Compound  Space group  Theory  Remark  Result
ZnTiO3 (0001) [R-3] grown on InP (110) [F-43m]  -  ML-r2SCAN+rVV10  this method failed a lab check  interfacial work of separation 0.8 J/m^2
Hf1 Ir1 Sb1  F-43m, no. 216  ML-r2SCAN  -  optical dielectric constant 14